Properties predicted by machine learning for materials that may not exist (not calculations)

ML-r²SCAN+rVV10 gives C12H8Cl2B2O2Ru [Pc] a hole effective mass m_h* of 11.0 m0.
ML-r²SCAN+rVV10 gives Rb3YSb2Se6 [C2/m] a hole effective mass m_h* of 0.86 m0.